ML estimates.

| Compound | Space group | Method | Estimated lowest direct energy gap with spin–orbit effects [eV] |
|---|---|---|---|
| CaGeF6 | R-3 | ML-HSE | 8.86 |